Surrogate-model predictions for real and hypothetical materials (not calculations)

Crystal & Symmetry & System & Method & Remark & Result \\
\hline
Sn (tin) & No. 227 & isolated W impurity & ML-r²SCAN & - & heat of solution from its element 3.76 eV \\
I41md NbAs(101) on P21/c ZrO2(11-1) & - & - & ML-r²SCAN+rVV10 with HSE06 band edges & this method failed a lab check & electron barrier 1.24 eV \\
AgIn$_3$LaMg & No. 79 & V$_\text{Mg}^{0}$, Mg-rich limit & ML-r²SCAN & - & defect formation energy 0.77 eV \\
Fe$_2$MnSn$_3$Ti$_2$W$_4$ & No. 164 & - & ML-GGA-PBEsol & - & bulk modulus 216 GPa \\